Estimates for ideal, clean interfaces

When Fd-3m dititanium carbide (100) grown on Fm-3m scandium monoselenide (100) is calculated with estimated r²SCAN+rVV10, the work of separation is 1.53 J/m².
We ran estimated r²SCAN+rVV10 on Fm-3m aluminum (100) grown on Fm-3m palladium (111) and found that its work of separation is 4.75 J/m².
We ran estimated r²SCAN+rVV10 on Pnma dicalcium stannide (100) grown on I41/amd thorium silicate (110) and found that its work of separation is 1 J/m².
We ran estimated r²SCAN+rVV10 on Cmcm Hf3AlN (010) grown on I4/mmm tungsten disilicide (101) and found that its work of separation is 4.99 J/m².
When P63mc zinc oxide (10-10) grown on Pnma lanthanum borate (101) is calculated with estimated r²SCAN+rVV10, the work of separation is 1.09 J/m².
When P63/mmc hafnium (0001) grown on I4/mcm Hf2Ge (112) is calculated with estimated r²SCAN+rVV10, the work of separation is 4.19 J/m².
We ran estimated r²SCAN+rVV10 on P63/mmc gallium(II) sulfide (0001) grown on F-43m indium arsenide (110) and found that its work of separation is 0.21 J/m².
We ran estimated r²SCAN+rVV10 on Pm-3n niobium-germanium (100) grown on Fm-3m potassium fluoride (100) (remark: this method failed a lab check: work of separation) and found that its work of separation is 0.79 J/m².
When P213 cobalt monosilicide (100) grown on Ima2 barium indate (100) is calculated with estimated r²SCAN+rVV10 (remark: this method failed a lab check: work of separation), the work of separation is 2.38 J/m².
When C2/m indium germanate (110) grown on P2/c gadolinium tantalate (010) is calculated with estimated r²SCAN+rVV10, the work of separation is 2.23 J/m².
When Fm-3m LaH2(111) on Fm-3m Co2MnGe(111) is calculated with estimated r²SCAN+rVV10, the work of separation is 3.3 J/m².
We ran estimated r²SCAN+rVV10 on P63/mmc SrIn2P2(0001) on P-3m1 BaMg2Bi2(0001) and found that its work of separation is 1 J/m².
We ran estimated r²SCAN+rVV10 on Pnma Cr3C (001) grown on I41md niobium phosphide (103) and found that its work of separation is 4.79 J/m².
When I41/amd yttrium disilicide (101) grown on Im-3m lithium (110) is calculated with estimated r²SCAN+rVV10, the work of separation is 1.76 J/m².
We ran estimated r²SCAN+rVV10 on Pm-3m CoGa (110) grown on P6/mmm LaGa2 (10-11) and found that its work of separation is 2.33 J/m².
We ran estimated r²SCAN+rVV10 on P42/nmc HfO2(100) on Pm-3m Sr3BiN(100) and found that its work of separation is 1.49 J/m².
We ran estimated r²SCAN+rVV10 on Pm-3m TmMg(100) on Fm-3m LaSb(100) and found that its work of separation is 1.61 J/m².
When P63/mmc rhenium (0001) grown on Pbca hafnium oxide (001) is calculated with estimated r²SCAN+rVV10 (remark: this method failed a lab check: work of separation), the work of separation is 1.84 J/m².
We ran estimated r²SCAN+rVV10 on P63/mmc BaAgSb (10-12) grown on Pnma barium bromide (101) and found that its work of separation is 0.72 J/m².
We ran estimated r²SCAN+rVV10 on Fm-3m barium fluoride (110) grown on Pm-3m K3OI (110) and found that its work of separation is 0.54 J/m².
When C2/m Pt3Si (110) grown on R-3m diyttrium carbide (0001) is calculated with estimated r²SCAN+rVV10, the work of separation is 3.93 J/m².
We ran estimated r²SCAN+rVV10 on a calcium (111)/C49-structured hafnium disilicide (101) stack (remark: this method has passed no lab check, and failed one on pairs that react) and found that its work of separation is 2.01 J/m².
We ran estimated r²SCAN+rVV10 on Pbam Bi2Al4O9 (001) grown on Pnma calcium titanate (100) and found that its work of separation is 0.38 J/m².
When a gold (001)/orthorhombic perovskite-structured yttrium orthoaluminate (010) stack is calculated with estimated r²SCAN+rVV10 (remark: this method failed a lab check: a work of adhesion's change between two substrates), the work of separation is 1.57 J/m².
We ran estimated r²SCAN+rVV10 on I4/mmm PbF4(001) on Pm-3m BaSnO3(100) and found that its work of separation is 1.15 J/m².
We ran estimated r²SCAN+rVV10 on Pm-3m ScPt(110) on Ia-3 Pr2O3(110) (remark: this method failed a lab check: work of separation) and found that its work of separation is 1.53 J/m².
When Pnma SrCaSi(100) on Pm-3m Ca3PN(100) is calculated with estimated r²SCAN+rVV10, the work of separation is 1.33 J/m².
We ran estimated r²SCAN+rVV10 on Pm-3m TmTl (110) grown on P42/mnm iron trigallide (101) (remark: this method failed a lab check: work of separation) and found that its work of separation is 2.31 J/m².
We ran estimated r²SCAN+rVV10 on a vanadium (110)/X2 oxyorthosilicate-structured yttrium orthosilicate (−111) stack (remark: this method failed a lab check: a work of adhesion's change between two substrates) and found that its work of separation is 1.59 J/m².
When Pm-3m Sc3InN (100) grown on I41/amd tin (110) is calculated with estimated r²SCAN+rVV10, the work of separation is 2.08 J/m².
We ran estimated r²SCAN+rVV10 on Fm-3m copper (100) grown on R-3 CaMgC2O6 (10-14) (remark: this method failed a lab check: work of separation) and found that its work of separation is 0.58 J/m².
When P63/mmc manganese antimonide (10-11) grown on P4/mmm TiAlN2 (001) [rock salt (100)] is calculated with estimated r²SCAN+rVV10, the work of separation is 1.78 J/m².